Every entry in this file is a machine-learned estimate of what the listed functional would return, not a calculated or measured result. Some random noise has been added.

The binding energy (positive if they attract) (between neutral defects) obtained with surrogate DFT-HSE06 for iron substituting for germanium neighboring rhenium substituting for silicon in zinc-blende SiGe (an ordered alloy) is 1.3 eV.
What does surrogate DFT-HSE06 give for the interstitial trapping energy (energy before capture minus energy after, neutral charge states throughout) of the complex formed when an extra Mo atom between lattice sites joins a vacant site bordered by three Sb in substitutional positions in diamond cubic Si? about 2.0 eV.
With surrogate DFT-HSE06, the complex binding energy for neutral defects (positive if bound) for a substitutional indium impurity at the germanium site paired with a substitutional beryllium impurity at the germanium site in zinc-blende SiGe (F-43m, no. 216, an ordered alloy) is 0.5 eV.
Result for a monovacancy with four Si substituted in its first shell in diamond-cubic Ge (Fd-3m), surrogate DFT-HSE06 level, total binding energy (neutral cluster relative to all its separate neutral parts, positive if bound): 0.46 eV.
For vanadium on Ge's site next to interstitial Li in zinc-blende SiGe (F-43m, an ordered alloy), we find the surrogate DFT-HSE06 binding energy Eb for neutral defects (energy released on pairing) to be 0.9 eV.
The short answer is that the surrogate DFT-HSE06 trapping energy (energy released when the neutral cluster binds one more neutral interstitial) for the defect in diamond-cubic Ge (Fd-3m) made by adding a single N interstitial to the dopant-decorated vacancy Al3V is about 5.9 eV.
What does surrogate DFT-HSE06 give for the trapping energy (energy released when the neutral cluster binds one more neutral interstitial) of a monovacancy with three S substituted in its first shell in α-Ge after capturing the Na interstitial? 1.93 eV.
Property: binding energy (positive if they attract) (between neutral defects); system: a vanadium-for-silicon substitution adjacent to a chromium-for-germanium substitution in zinc blende Si0.5Ge0.5 (long-range-ordered alloy); surrogate DFT-HSE06 value: 2.5 eV.
Using surrogate DFT-HSE06, we find that the pair binding energy (positive means attraction) for neutral defects for H on Ge's site next to Ni on Ge's site in diamond-cubic Ge (Fd-3m) is 0.9 eV.
Note on a Ca–Sc defect pair (Ca_Ge–Sc_Ge) in zinc blende Si₀.₅Ge₀.₅ (alloy with ordered site occupancy): Eb (neutral pair from neutral constituents, positive means attraction) with surrogate DFT-HSE06 is about 1.9 eV.
Density functional theory with surrogate DFT-HSE06 puts the pairing energy for neutral pair from neutral constituents (> 0 is attractive) for Li on Si's site next to Nb on Si's site in diamond cubic Si (Fd-3m) at 3.7 eV.
Going by surrogate DFT-HSE06, the incremental interstitial binding energy for the complex formed when the Cl_i defect joins a dopant-vacancy complex of composition As3V in diamond-cubic germanium (remark: all defects neutral) should be 2.3 eV.
Q: What is the surrogate DFT-HSE06 interstitial trapping energy (energy before capture minus energy after, neutral charge states throughout) for interstitial W attached to the TeV cluster in germanium? A: 2.5 eV.
